1. Sr6PdZn (11-23) in P-31c: ML-r2SCAN energy of adsorption of COOH (r²SCAN meta-GGA) -2.42 eV
2. ABW-type CsCoPO4 (10-2) in P21/c: ML-r2SCAN energy of nitrogen adsorption with the regularized-restored SCAN (r²SCAN) functional 2.38 eV
3. In4GaSn2 (0001) in R-3m: an ML model of the study of adsorption in HSE06 (starting from r2SCAN+rVV10's structures) ΔE_S* (HSE06) -0.11 eV
4. PrScSb (001) in P4/nmm: an ML model of the study of adsorption in HSE06 (starting from r2SCAN+rVV10's structures) E_ads of CO (HSE06) -0.91 eV
5. LaMgPd in P-62m, (30-32) surface: ML-RPBE E_ads(N) from RPBE -1.68 eV
6. BaRhGa (001) in P4/nmm: ML-RPBE E_ads(H) from RPBE -0.14 eV
7. KSr4SiS4 (111) in Pban: an ML model of the study of adsorption in HSE06+D4 (starting from r2SCAN+rVV10's structures) HSE06-D4 adsorption energy of CO -0.94 eV
8. TlRh3O6 (001) in C2/m: ML-RPBE E_ads(O) from RPBE 3.38 eV
9. Li2Ru2Si2B in I4/mmm, (110) surface: an ML model of the study of adsorption in HSE06+D4 (starting from r2SCAN's structures) energy change on hydrogen adsorption using the HSE06 hybrid functional with Grimme's D4 dispersion -0.76 eV
10. ZnMo2Re2Te8 (110) in Imm2: an ML model of the study of adsorption in HSE06+D4 (starting from r2SCAN's structures) HSE06-D4 adsorption energy of CO -1.44 eV
11. Ti4In10Ge2P in Pm-3m, (221) surface: ML-RPBE *CO adsorption energy ΔE from RPBE -1.18 eV
12. Pr2Ni2Hg in Cmmm, (010) surface: ML-r2SCAN energy of oxygen adsorption with the regularized-restored SCAN (r²SCAN) functional -1.84 eV
13. ScHfAsO in R3m, (10-14) surface: an ML model of the study of adsorption in HSE06+D4 (starting from r2SCAN+rVV10's structures) HSE06-D4 adsorption energy of CO -2.14 eV
14. Fe3Cu4Zn (201) in P4/mmm: ML-BEEF-vdW, on RPBE's structures energy of adsorption E_ad of oxygen at the BEEF-vdW level -0.54 eV
15. HfSn3 (10-10) in P63/mmc: ML-r2SCAN energy of nitrogen adsorption with the regularized-restored SCAN (r²SCAN) functional -0.98 eV
16. YAuS in P213, (100) surface: an ML model of the study of adsorption in HSE06+D4 (starting from r2SCAN's structures) HSE06-D4 adsorption energy of HCOO -2.40 eV